Properties predicted by machine learning for known or invented materials (not first-principles results)

ML-r2SCAN+rVV10 run on Mg3K2H8 (space group C2/m) finished: predicted VBM–CBM gap = 3.86 eV
ML-r2SCAN+rVV10 run on Au5Fe2Si3 (space group P2_1/c) finished: predicted VBM–CBM gap = 0.00 eV
ML-r2SCAN run on Pd2CaF11 (space group I4/mcm) finished: predicted VBM–CBM gap = 0.00 eV
ML-r2SCAN run on Mn3Mg9Sr (space group C2/m) finished: predicted VBM–CBM gap = 0.00 eV
ML-r2SCAN run on Pt6PdGe (space group Fmmm) finished: predicted VBM–CBM gap = 0.00 eV
ML-r2SCAN+rVV10 run on Na4K2HF5 (space group C2/m) finished: predicted VBM–CBM gap = 5.08 eV
ML-r2SCAN+rVV10 run on C20H26CuPb4O8 (space group P-1) finished: predicted VBM–CBM gap = 1.86 eV
ML-r2SCAN+rVV10 run on PbRb3Cl5 (space group P2) finished: predicted VBM–CBM gap = 4.28 eV